Estimated by a model fitted to DFT

A lithium–tin defect pair (Li_i–Sn_Si) in 3C-SiC [F-43m, no. 216] was studied in estimated DFT-HSE06, where its Eb (Fermi level at the conduction band minimum, positive = bound) equals 0.13 eV.
Within ML-predicted DFT-HSE06, a potassium–beryllium defect pair (K_i–Be_Ga) in beta-Ga2O3 is found to have an Eb (neutral defects, positive = bound) of 4.04 eV.
Si on O's site next to interstitial O in monoclinic HfO2 [P21/c] was studied in ML-estimated DFT-HSE06, where its Eb (neutral defects, positive = bound) equals 4.32 eV.
Within ML-estimated DFT-HSE06, interstitial H next to interstitial Li in diamond cubic Si [Fd-3m] is found to have an Eb (neutral defects, positive = bound) of 1.59 eV.
Within ML-predicted DFT-HSE06, a lithium–germanium defect pair (Li_Ti–Ge_Ti) in rutile (TiO2) is found to have an Eb ((Ge_Ti-Li_Ti)^3- from Ge_Ti^0 + Li_Ti^3-, positive = bound) of -0.01 eV.
Within ML-DFT-HSE06, a boron–aluminum defect pair (B_Zr–Al_Zr) in ordered Hf0.5Zr0.5O2 [Pc, no. 7] (chemically ordered alloy) is found to have an Eb ((Al_Zr-B_Zr)^4- from Al_Zr^- + B_Zr^3-, positive = bound) of 0.11 eV.
A carbon–gallium defect pair (C_i–Ga_Al) in theta-Al2O3 was studied in ML-estimated DFT-HSE06, where its Eb ((Ga_Al-C_i)^- from Ga_Al^0 + C_i^-, positive = bound) equals 0.16 eV.
A gallium–arsenic defect pair (Ga_Ge–As_Ge) in rutile GeO2 was studied in estimated DFT-HSE06, where its Eb (Fermi level at the conduction band minimum, positive = bound) equals 0.2 eV.
A magnesium–barium defect pair (Mg_Si–Ba_Si) in alpha-quartz SiO2 [P3_221, no. 154] was studied in ML-estimated DFT-HSE06, where its Eb ((Ba_Si-Mg_Si)^- from Ba_Si^0 + Mg_Si^-, positive = bound) equals 3.45 eV.
Within ML-predicted DFT-HSE06, an yttrium–cadmium defect pair (Y_Ga–Cd_Ga) in GaN is found to have an Eb ((Cd_Ga-Y_Ga)^- from Cd_Ga^- + Y_Ga^0, positive = bound) of 0.01 eV.
Within estimated DFT-HSE06, a manganese–hafnium defect pair (Mn_i–Hf_Si) in β-Si3N4 [P6_3/m, no. 176] is found to have an Eb ((Hf_Si-Mn_i)^3- from Hf_Si^2- + Mn_i^-, positive = bound) of 0.31 eV.
A manganese–indium defect pair (Mn_i–In_Ga) in GaAs was studied in ML-DFT-HSE06, where its Eb ((In_Ga-Mn_i)^+ from In_Ga^0 + Mn_i^+, positive = bound) equals 0.11 eV.